Surrogate-model predictions for known or invented materials (not calculations)

Compound & Symmetry & Method & Shear modulus [GPa] \\
\hline
IrK3 & Cmmm & ML-DFT-r2SCAN & 4.2 \\
Bi$_{2}$P$_{4}$O$_{13}$ & C222$_{1}$, No. 20 & ML-DFT-r2SCAN & 33 \\
CsLa7Si3Te5 & P21/m & ML-DFT-r2SCAN & 22 \\
NbCr3B12 & P4/mbm & ML-DFT-r2SCAN & 238 \\
LiSr$_{2}$C$_{3}$F & P4/mbm, No. 127 & ML-DFT-r2SCAN & 41 \\
ScInP$_{2}$ & P$\bar{1}$, No. 2 & ML-DFT-r2SCAN & 39 \\
CsMoF7 & Pa-3 & ML-DFT-r2SCAN & 6 \\
CuZnAs & P$\bar{6}$m2, No. 187 & ML-DFT-r2SCAN & 23 \\